Output of a DFT surrogate for possibly hypothetical materials.

ML-r2SCAN+U run on Ba3Mn2HfO9 in P63/mmc, neutral Hf vacancy, Hf-rich finished: defect formation energy = 14.75 eV
ML-r2SCAN run on HfBe12 in I4/mmm, neutral Be vacancy, Be-rich finished: defect formation energy = 1.77 eV
ML-r2SCAN run on CuPdAuO6 in P-421m, neutral O vacancy, O-rich finished: defect formation energy = 0.41 eV
ML-r2SCAN+U run on Ti₃SrBa₂O₉ in R3̄, neutral strontium-site vacancy (V_Sr), Sr-rich regime finished: defect formation energy = 9.63 eV
ML-r2SCAN run on Rb₄PN₃O₈F₈ in P1̄, neutral rubidium-site vacancy (V_Rb), Rb-rich regime finished: defect formation energy = 5.84 eV
ML-r2SCAN run on SnSi₂N₂ in Cmc2₁, neutral nitrogen-site vacancy (V_N), N-rich regime finished: defect formation energy = 4.51 eV
ML-r2SCAN run on Ni₄Ti₄Ge₇ in I4/mmm, neutral titanium-site vacancy (V_Ti), Ti-rich regime finished: defect formation energy = 2.18 eV
ML-r2SCAN run on Ag2HgGeS4 in I-42m, neutral S vacancy, S-rich finished: defect formation energy = 1.55 eV